Estimates, from a fitted model

The ML-estimated thermal conductivity k of YbGd4ErGe6O21 is 3.10 W/(m K).
The ML-estimated thermal conductivity k of Fe$_4$TmSb$_{12}$ is 0.50 W/(m K).
The ML-estimated thermal conductivity k of Ba0.999Pr0.001F2.001 is 5.6 W/(m K).
The ML-estimated thermal conductivity k of DyCuSb is 7.5 W/(m K).
The ML-estimated thermal conductivity k of RbZn2Fe2F9 is 1.97 W/(m K).
The ML-estimated thermal conductivity k of Cd$_{0.32}$Hg$_{0.68}$Te is 0.80 W/(m K).
The ML-estimated thermal conductivity k of EuGa2GeSe6 is 0.52 W/(m K).
The ML-estimated thermal conductivity k of GaNiSb is 37.2 W/(m K).
The ML-estimated thermal conductivity k of BaLi$_{2.7}$Cd$_{10.3}$ is 177 W/(m K).
The ML-estimated thermal conductivity k of Rb3PrBr6 is 0.484 W/(m K).
The ML-estimated thermal conductivity k of Cu$_{0.45}$Ag$_{0.5}$InTe$_{1.96}$Pd$_{0.04}$ is 1.31 W/(m K).
The ML-estimated thermal conductivity k of CsLa(WO$_{4}$)$_{2}$ is 2.06 W/(m K).